Estimates for ideal, clean interfaces

Q: What does surrogate r²SCAN+rVV10 give for cubic Fe(110) deposited on orthorhombic Pt₃Ge₂(001)?
A: The work per unit area to separate the interface into two free surfaces is 3.03 J/m².

Task: estimate the surrogate r²SCAN+rVV10 result for Im-3m Fe(110) on Fd-3m Si(110) (remark: this method failed a lab check: work of separation).
Answer: work per unit area to separate the interface into two free surfaces 3.74 J/m²

Task: estimate the surrogate r²SCAN+rVV10 result for a film of RuAl(110) on FeB-type HfSi(210) (remark: this method has passed no lab check, and failed one on pairs that react).
Answer: reversible work per unit area to separate the interface into two free surfaces 3.85 J/m²

Task: estimate the surrogate r²SCAN+rVV10 result for cubic ZrRh₃(111) deposited on hexagonal Mg(0001).
Answer: work per unit area to separate the interface into two free surfaces 2.96 J/m²

Q: What does surrogate r²SCAN+rVV10 give for Mg(0001) on NbO(110) (niobium monoxide structure) (remark: this method has passed no lab check, and failed one on pairs that react)?
A: The reversible work per unit area to separate the interface into two free surfaces is 1.99 J/m².

Q: What does surrogate r²SCAN+rVV10 give for I-4 ZnIn2Te4(100) on I4/mmm Ba2PbO4(001)?
A: The work per unit area to separate the interface into two free surfaces is 0.37 J/m².

Task: estimate the surrogate r²SCAN+rVV10 result for anti-ThCr2Si2-type Gd₂BiO₂(101) deposited on fcc Ag(100).
Answer: work per unit area to separate the interface into two free surfaces 1.12 J/m²

Task: estimate the surrogate r²SCAN+rVV10 result for trigonal NiTe₂(0001) deposited on rhombohedral MoS₂(0001) (remark: this method failed a lab check: work of separation).
Answer: work per unit area to separate the interface into two free surfaces 0.32 J/m²

Q: What does surrogate r²SCAN+rVV10 give for rhombohedral Bi(0001) deposited on orthorhombic ZrGeTe₄(010) (remark: this method failed a lab check: work of separation)?
A: The work per unit area to separate the interface into two free surfaces is 0.25 J/m².

Task: estimate the surrogate r²SCAN+rVV10 result for hexagonal Co(101̄1) deposited on palmierite-type Ba₃P₂O₈(0001) (remark: this method failed a lab check: work of separation).
Answer: work per unit area to separate the interface into two free surfaces 0.41 J/m²

Q: What does surrogate r²SCAN+rVV10 give for zircon-type ZrSiO₄(100) deposited on orthorhombic Pb₃O₄(110)?
A: The work per unit area to separate the interface into two free surfaces is 0.85 J/m².

Q: What does surrogate r²SCAN+rVV10 give for Fm-3m Al(111) on R-3 MnTiO3(0001) (remark: this method failed a lab check: work of separation)?
A: The work per unit area to separate the interface into two free surfaces is 1.98 J/m².

Task: estimate the surrogate r²SCAN+rVV10 result for orthorhombic Pt₂Ge₃(201) deposited on monoclinic HgCdO₂(111̄) (remark: this method failed a lab check: work of separation).
Answer: work per unit area to separate the interface into two free surfaces 1.46 J/m²

Task: estimate the surrogate r²SCAN+rVV10 result for cubic PdCu₃(110) deposited on spinel Mg₂GeO₄(110) (remark: this method failed a lab check: work of separation).
Answer: work per unit area to separate the interface into two free surfaces 1.49 J/m²

Task: estimate the surrogate r²SCAN+rVV10 result for orthorhombic Ag₂GeS₃(100) deposited on rock-salt LuN(100).
Answer: work per unit area to separate the interface into two free surfaces 0.76 J/m²

Task: estimate the surrogate r²SCAN+rVV10 result for I4/mcm Mo2B(001) on Cmce Ga(001).
Answer: work per unit area to separate the interface into two free surfaces 3.43 J/m²

Q: What does surrogate r²SCAN+rVV10 give for Pnma GdScO3(100) on P21/c NdS2(010)?
A: The work per unit area to separate the interface into two free surfaces is 1.11 J/m².

Task: estimate the surrogate r²SCAN+rVV10 result for I41/amd Sn(101) on Im-3m V(110).
Answer: work per unit area to separate the interface into two free surfaces 3.11 J/m²

Task: estimate the surrogate r²SCAN+rVV10 result for α-Pt₂Si(112) deposited on rhombohedral RbLaO₂(101̄4) (remark: this method failed a lab check: work of separation).
Answer: work per unit area to separate the interface into two free surfaces 1.08 J/m²

Q: What does surrogate r²SCAN+rVV10 give for P-31m Ta2N(0001) on Pnnm InS(010) (remark: this method failed a lab check: work of separation)?
A: The work per unit area to separate the interface into two free surfaces is 3.74 J/m².

Task: estimate the surrogate r²SCAN+rVV10 result for P63/mmc PtSn(10-11) on P-3m1 SiTe2(10-10).
Answer: work per unit area to separate the interface into two free surfaces 1.63 J/m²

Task: estimate the surrogate r²SCAN+rVV10 result for P-3m1 ZrTe2(0001) on C2/m Ni3Sn4(100).
Answer: work per unit area to separate the interface into two free surfaces 1.19 J/m²

Task: estimate the surrogate r²SCAN+rVV10 result for orthorhombic Sr₃As₄(010) deposited on cubic Li₂S(110).
Answer: work per unit area to separate the interface into two free surfaces 0.71 J/m²

Task: estimate the surrogate r²SCAN+rVV10 result for R3m NiS(11-20) on R-3m LiPb(10-11).
Answer: work per unit area to separate the interface into two free surfaces 1.73 J/m²

Q: What does surrogate r²SCAN+rVV10 give for I4/mmm In(001) on P63/mmc Zn(0001)?
A: The work per unit area to separate the interface into two free surfaces is 0.99 J/m².

Task: estimate the surrogate r²SCAN+rVV10 result for hexagonal Cr₂AlC(0001) deposited on orthorhombic Rb₂Se₃(110) (remark: this method failed a lab check: work of separation).
Answer: work per unit area to separate the interface into two free surfaces 1.3 J/m²

Task: estimate the surrogate r²SCAN+rVV10 result for orthorhombic CsPbBr₃(010) deposited on c-BN(100).
Answer: work per unit area to separate the interface into two free surfaces 0.49 J/m²

Task: estimate the surrogate r²SCAN+rVV10 result for tetragonal CoSn₂(100) deposited on tetragonal Zr₃Te(101).
Answer: work per unit area to separate the interface into two free surfaces 2.44 J/m²

Q: What does surrogate r²SCAN+rVV10 give for cubic ThN(100) deposited on bcc W(110)?
A: The work per unit area to separate the interface into two free surfaces is 2.76 J/m².

Task: estimate the surrogate r²SCAN+rVV10 result for P6422 TaSi2(10-10) on I-42d CdSnP2(110) (remark: this method failed a lab check: work of separation).
Answer: work per unit area to separate the interface into two free surfaces 1.96 J/m²

Q: What does surrogate r²SCAN+rVV10 give for P63/mmc Ho(0001) on R-3m RbNdS2(0001) (remark: this method failed a lab check: work of separation)?
A: The work per unit area to separate the interface into two free surfaces is 0.42 J/m².

Task: estimate the surrogate r²SCAN+rVV10 result for Fm-3m Cu(110) on Ia-3 Mg3P2(110) (remark: this method failed a lab check: work of separation).
Answer: work per unit area to separate the interface into two free surfaces 1.86 J/m²